Estimates, from a fitted model

compound | ML-estimated E_g [electronvolts]
AgSb(PS3)2 is 1.99
K4Na2Ca3Tl6Cl18 is 4.42
In0.25Cr0.75AgP2S6 is 1.40
Rb2AgICl2 is 3.54
Sb0.2Bi0.8SeI is 1.35
Ge2O is 1.33
KSb(PTe3)2 is 1.02
Ag2In2GeSe5.35Te0.65 is 1.41
NaInTe3O8 is 4.01
Na3Bi2Cl8.8H0.2 is 3.32
K0.5Rb1.5ReH9 is 5.40
Ti0.8Ir0.2SnO3 is 1.88
Ti2CdAg2Se2O10 is 2.72
LiLa3(ClO2)2 is 5.55
Si6P is 1.10
AlCl0.01P0.99 is 2.49
K3.4Cs0.6PbS3 is 2.33
Pd0.0582Pt0.9118S2 is 0.84
ScSb2NO5 is 3.22
CaFeIO2 is 2.24
K2SnI6 is 1.52
B3Bi6Fe3O22Si2 is 2.50
Yb2HgS4 is 2.12
TiAs2S6 is 1.41
Eu3Ag2Ge2Se7.68S0.32 is 1.98
In0.32Ga0.68As0.19P0.81 is 1.98
RbNb0.001Ta0.5O3.499 is 4.19
Cd2Si is 0.51
AgGa3As2Se2 is 1.17
Cs3LaC3O9 is 6.03
RbSF is 2.73
Nd0.4Ga1.6GeS5 is 2.77